Neither calculated nor measured, every value below is a machine-learned model's estimate of what the named method would find. Some random noise has been added.

According to estimated r2SCAN, the segregation energy for an interface between Zr2Si (relaxed from COD 2310931) and Ge(111) containing the Ru interstitial (remark: an idealized interface) equals -3.3 eV.
Estimated r2SCAN | the Sc interstitial at the interface that Si(001) forms with BaSi6 (remark: an idealized interface) | segregation energy (dopant energy at the best interface site minus that inside the semiconductor) | about -1.2 eV
Property: best-site segregation energy; system: a single Bi atom replacing Si at the boundary between Si(110) and a film of PdCu3 (remark: an idealized interface); estimated r2SCAN value: -1.1 eV.
We consider the Se-on-Ge substitution at the interface of Ge(111) with an overlayer of Ca5Si3 (remark: an idealized interface), for which the estimated r2SCAN segregation energy (dopant energy at the best interface site minus that inside the semiconductor) is -2.3 eV.
Based on estimated r2SCAN, the minimum segregation energy (interface minus semiconductor interior, at the most favourable site) for Er on Si(110) with Sn on the Si sublattice at the interface (remark: an idealized interface) is estimated at -0.4 eV.
Estimated r2SCAN | In substituting for Si at the interface of amorphous Al0.6Nd0.4O1.5 on Si(001) (remark: an idealized interface; a learned potential made the glass) | dopant segregation energy (best interface site relative to the semiconductor interior, negative if the interface is preferred) | 0.0 eV
The value we adopt for the estimated r2SCAN segregation energy per atom (most stable interface position minus a position inside the semiconductor) of the Hf2Cu/Si(110) interface with one Bi atom in place of a host Si atom (remark: an idealized interface) is -0.87 eV.
The segregation energy (final minus initial energy as the dopant leaves the semiconductor interior for the best interface site) for B substituting for Ge at the buried interface of CaGe-covered Ge(001) (remark: an idealized interface), according to estimated r2SCAN, is -0.05 eV.
In estimated r2SCAN, the segregation energy (final minus initial energy as the dopant leaves the semiconductor interior for the best interface site) associated with a single W interstitial at an interface site in the Cr/Ge(001) stack (remark: an idealized interface) is about -3.7 eV.
Within the estimated r2SCAN approximation, the bulk-to-interface segregation energy for Si at a site normally held by Ge at the interface between amorphous Ga2O3 and Ge(001) (remark: an idealized interface; a learned potential made the glass) takes the value -1.90 eV.
System: B on a host lattice site at the buried interface of VIr3 (relaxed from COD 1538096)-covered Ge(001) (remark: an idealized interface); functional: estimated r2SCAN; solute segregation energy (energy with the dopant at its preferred interface site less that with it in the semiconductor): -1.18 eV.
Question: For one S atom in place of a host Si atom located at the Si(001)/amorphous SiO2 boundary (remark: an idealized interface; a learned potential made the glass), what is the segregation energy (energy change on moving the dopant from inside the semiconductor to its most stable interface site) in estimated r2SCAN? Answer: -0.66 eV.
What does estimated r2SCAN give for the dopant segregation energy of As on a host lattice site sitting between the PdSn film and the Si(111) surface (remark: an idealized interface)? -0.62 eV.
Checked the estimated r2SCAN best-site segregation energy for an interstitial Mo atom at the interface of Hf3Ge2 on Si(001) (remark: an idealized interface) and got -2.86 eV.
Property: minimum segregation energy (interface minus semiconductor interior, at the most favourable site); system: substitutional Be on the Ge site placed at the HfSi (FeB type)-on-Ge(110) interface (remark: an idealized interface); estimated r2SCAN value: -0.82 eV.
Estimated r2SCAN predicts the dopant segregation energy (positive if the dopant prefers the semiconductor interior to every interface site) for the S-on-Si substitution placed at the amorphous Si0.6Ca0.4O1.16N0.29-on-SiGe(001) interface (remark: an idealized interface; a learned potential made the glass) to be -1.10 eV.
With exchange and correlation described by estimated r2SCAN, the segregation energy per dopant atom for an interface between OsO2 and SiGe(001) containing N at an interstitial site (remark: an idealized interface) is about -1.8 eV.
For a system consisting of one Ru atom in an interstitial position at an interface site in the IrGa/Si(111) stack (remark: an idealized interface), the estimated r2SCAN bulk-to-interface transfer energy (dopant energy at the best interface site minus that in the semiconductor) is -2.2 eV.
